Estimates for ideal, clean interfaces

Compound & Theory & Remark & Work of separation [J/m^2] \\
\hline
trigonal silicon ditelluride (0001) grown on rhombohedral sodium nitrate (0001) & ML-predicted r2SCAN+rVV10 & this method failed a lab check: work of separation & 0.14 \\
cubic indium monotelluride (111) grown on tetragonal iridium oxide (100) & ML-predicted r2SCAN+rVV10 & - & 1.91 \\
Fd-3m Ag2MoO4(110) on Cmcm NaAlF4(010) & ML-predicted r2SCAN+rVV10 & - & 0.47 \\
rhombohedral LaSb5O12(10-14) grown on trigonal lead metaantimonate (10-11) & ML-predicted r2SCAN+rVV10 & - & 0.85 \\
monoclinic zinc metavanadate (001) grown on monoclinic yttrium orthosilicate (20-1) & ML-predicted r2SCAN+rVV10 & - & 1.19 \\
cubic sodium(100) grown on orthorhombic strontium hafnate (101) & ML-predicted r2SCAN+rVV10 & this method failed a lab check: work of separation & 0.94 \\
Pd(001) on TaB(111) (CrB structure) & ML-predicted r2SCAN+rVV10 & this method has passed no lab check, and failed one on pairs that react & 4.89 \\
monoclinic Ni3Sn4(001) grown on monoclinic alumina(100) & ML-predicted r2SCAN+rVV10 & this method failed a lab check: work of separation & 0.51 \\
I41md NbP(001) on Pnma NiSi(011) & ML-predicted r2SCAN+rVV10 & - & 4.04 \\
cubic yttrium monoselenide (100) grown on hexagonal Zr2InN(0001) & ML-predicted r2SCAN+rVV10 & - & 1.86 \\
hexagonal Hf5Ge3(0001) grown on rhombohedral MgAl2Se4(0001) & ML-predicted r2SCAN+rVV10 & this method failed a lab check: work of separation & 0.7 \\
cubic nickel disilicide (110) grown on tetragonal Y2BiO2(101) & ML-predicted r2SCAN+rVV10 & - & 1.09 \\
Fm-3m Ag(110) on Pnma TiSi(001) & ML-predicted r2SCAN+rVV10 & - & 2.13 \\
tetragonal Si3Ge(112) [diamond structure (110)] grown on orthorhombic yttrium scandate (100) & ML-predicted r2SCAN+rVV10 & - & 1.87 \\
cubic potassium oxide (111) grown on tetragonal SmSF(001) & ML-predicted r2SCAN+rVV10 & - & 0.39 \\
hexagonal beryllium oxide (10-10) grown on rhombohedral thallium bismuth telluride (0001) & ML-predicted r2SCAN+rVV10 & - & 0.32 \\
rhombohedral RbTmO2(0001) grown on tetragonal BaZrN2(001) & ML-predicted r2SCAN+rVV10 & - & 0.36 \\
F-43m BeSe(100) on 4H SiC(11-20) & ML-predicted r2SCAN+rVV10 & - & 1.84 \\
tetragonal Nb5Se4(100) grown on rhombohedral cadmium chloride (0001) & ML-predicted r2SCAN+rVV10 & this method failed a lab check: work of separation & 0.13 \\
cubic cobalt disilicide (110) grown on orthorhombic tantalum monoboride (001) & ML-predicted r2SCAN+rVV10 & - & 4.05 \\
tetragonal iridium oxide (110) grown on cubic HoRh(110) & ML-predicted r2SCAN+rVV10 & - & 3.97 \\
Pt(111) on WO2(100) (tugarinovite structure) & ML-predicted r2SCAN+rVV10 & this method has passed no lab check, and failed one on pairs that react & 2 \\
tetragonal pentavanadium trisilicide (100) grown on tetragonal magnesium antimonate (100) & ML-predicted r2SCAN+rVV10 & this method failed a lab check: work of separation & 3.97 \\
cubic strontium oxide (100) grown on cubic cadmium fluoride (110) & ML-predicted r2SCAN+rVV10 & - & 1.53 \\